Surrogate-model predictions

At the ML-r2SCAN+rVV10 level, P63/mmc Ti2GaN(0001) on P63/mmc Lu(10-11) shows an ideal work of separation of 3.32 J/m^2.
According to ML-r2SCAN+rVV10, Sr(001) in contact with B-terminated ScB<sub>2</sub>(11−21) (aluminium diboride type) (remark: this method has passed no lab check, and failed one on pairs that react) has an ideal work of separation of 2.3 J/m^2.
At the ML-r2SCAN+rVV10 level, monoclinic Ni<sub>3</sub>Sn<sub>4</sub>(001) covered by antiperovskite Ti<sub>3</sub>AlN(100) shows an ideal work of separation of 3.09 J/m^2.
At the ML-r2SCAN+rVV10 level, I4/mmm BaO2(001) on Pbca ZnAs(010) shows an ideal work of separation of 0.48 J/m^2.
At the ML-r2SCAN+rVV10 level, AlB2-type YSi<sub>2</sub>(11-20) covered by rutile IrO<sub>2</sub>(100) shows an ideal work of separation of 3.61 J/m^2.
At the ML-r2SCAN+rVV10 level, trigonal HfS<sub>2</sub>(0001) covered by cubic HoTl(100) (remark: this method failed a lab check: work of separation) shows an ideal work of separation of 2.08 J/m^2.
At the ML-r2SCAN+rVV10 level, rhombohedral Ni<sub>3</sub>C(11-23) covered by tetragonal Ta<sub>2</sub>Ni(211) shows an ideal work of separation of 5.86 J/m^2.
At the ML-r2SCAN+rVV10 level, rhombohedral La<sub>4</sub>Ti<sub>3</sub>O<sub>12</sub>(01-12) covered by cubic ZrIr<sub>3</sub>(111) (remark: this method failed a lab check: work of separation) shows an ideal work of separation of 1.89 J/m^2.
At the ML-r2SCAN+rVV10 level, trigonal ZrS<sub>2</sub>(0001) covered by orthorhombic ZrSi(001) (remark: this method failed a lab check: work of separation) shows an ideal work of separation of 1.28 J/m^2.
At the ML-r2SCAN+rVV10 level, rhombohedral RbTmO<sub>2</sub>(10-11) covered by trigonal SiTe<sub>2</sub>(0001) (remark: this method failed a lab check: work of separation) shows an ideal work of separation of 0.38 J/m^2.
At the ML-r2SCAN+rVV10 level, D022 NbGa<sub>3</sub>(001) covered by hexagonal SrPd<sub>5</sub>(0001) shows an ideal work of separation of 4.03 J/m^2.
According to ML-r2SCAN+rVV10, tetragonal CaMoO<sub>4</sub>(101) covered by cubic BeS(110) has an ideal work of separation of 0.77 J/m^2.
According to ML-r2SCAN+rVV10, P42/mnm Ti2N(110) on R-3m TlBiS2(0001) (remark: this method failed a lab check: work of separation) has an ideal work of separation of 1.78 J/m^2.
At the ML-r2SCAN+rVV10 level, cubic YPd<sub>3</sub>(110) covered by cubic CoAl(100) shows an ideal work of separation of 4.23 J/m^2.
According to ML-r2SCAN+rVV10, hexagonal SrAg<sub>5</sub>(11-21) covered by tetragonal Nb<sub>5</sub>Si<sub>3</sub>(101) has an ideal work of separation of 2.69 J/m^2.
According to ML-r2SCAN+rVV10, hexagonal Mo<sub>2</sub>GaC(0001) covered by monoclinic CoGe(001) has an ideal work of separation of 4.38 J/m^2.
According to ML-r2SCAN+rVV10, rhombohedral RbTbS<sub>2</sub>(10-14) covered by rhombohedral TlBiS<sub>2</sub>(10-14) has an ideal work of separation of 0.9 J/m^2.
According to ML-r2SCAN+rVV10, orthorhombic NbB(010) covered by α-Pt<sub>2</sub>Si(101) has an ideal work of separation of 4.28 J/m^2.
At the ML-r2SCAN+rVV10 level, P63/mmc ZrNi3(0001) on Cmcm NbB(001) shows an ideal work of separation of 4.56 J/m^2.
According to ML-r2SCAN+rVV10, tetragonal GeO<sub>2</sub>(110) covered by monoclinic Ba<sub>2</sub>ZnO<sub>3</sub>(010) has an ideal work of separation of 0.8 J/m^2.
According to ML-r2SCAN+rVV10, I4/mcm Ta2Ni(110) on Fm-3m InTe(111) has an ideal work of separation of 2.75 J/m^2.
At the ML-r2SCAN+rVV10 level, P63/mmc Li3P(10-10) on Fm-3m SrCl2(111) shows an ideal work of separation of 0.28 J/m^2.
According to ML-r2SCAN+rVV10, monoclinic MgWO<sub>4</sub>(010) covered by tetragonal V<sub>5</sub>Si<sub>3</sub>(100) (remark: this method failed a lab check: work of separation) has an ideal work of separation of 2.23 J/m^2.
According to ML-r2SCAN+rVV10, rocksaline MgMoN<sub>2</sub>(0001) covered by hexagonal WSe<sub>2</sub>(0001) has an ideal work of separation of 0.99 J/m^2.
At the ML-r2SCAN+rVV10 level, perovskite CaSnO<sub>3</sub>(001) covered by cubic KBr(110) shows an ideal work of separation of 0.52 J/m^2.
According to ML-r2SCAN+rVV10, orthorhombic PdGe(111) covered by orthorhombic Cu<sub>3</sub>Sn(001) has an ideal work of separation of 2.09 J/m^2.
According to ML-r2SCAN+rVV10, cubic VN(100) covered by cubic V<sub>3</sub>Si(100) has an ideal work of separation of 3 J/m^2.
According to ML-r2SCAN+rVV10, Fm-3m InTe(111) on P-6m2 WC(10-11) has an ideal work of separation of 2.05 J/m^2.
At the ML-r2SCAN+rVV10 level, hexagonal Zr(10-10) covered by hexagonal Ru(10-11) shows an ideal work of separation of 5.22 J/m^2.
At the ML-r2SCAN+rVV10 level, Pm-3m HfRu(110) on Pnma LaGaO3(100) (remark: this method failed a lab check: work of separation) shows an ideal work of separation of 2.77 J/m^2.
At the ML-r2SCAN+rVV10 level, tetragonal Zr<sub>3</sub>Ge(100) covered by β-W(100) shows an ideal work of separation of 4.56 J/m^2.
At the ML-r2SCAN+rVV10 level, hexagonal V<sub>2</sub>AlC(0001) covered by hexagonal LaGa<sub>2</sub>(10-12) shows an ideal work of separation of 3.28 J/m^2.